{"formula": "Pt2Si(112) with a CoAl(110) overlayer", "xc": "ML-r2SCAN+rVV10", "remark": "this method failed a lab check", "separation work [J m⁻²]": 3.54}
{"formula": "Ta-ended tungsten carbide-structured TaN(10−12) with a RuAl(110) overlayer", "xc": "ML-r2SCAN+rVV10", "remark": "this method failed a lab check", "separation work [J m⁻²]": 4.29}
{"formula": "Rh(111) on NiSi(210) (MnP structure)", "xc": "ML-r2SCAN+rVV10", "remark": "this method failed a lab check", "separation work [J m⁻²]": 4.30}
{"formula": "Mo-ended Mo2B(001) with a RuAl(110) overlayer", "xc": "ML-r2SCAN+rVV10", "remark": "this method failed a lab check", "separation work [J m⁻²]": 5.08}